Surrogate-model predictions

Sc replacing Hf adjacent to N replacing O in polar orthorhombic HfO2 (space group Pca21, #29) was studied in ML-HSE06 (remark: shallow levels aren't counted), where its Ec − ε(4+/3+) equals 4.86 eV.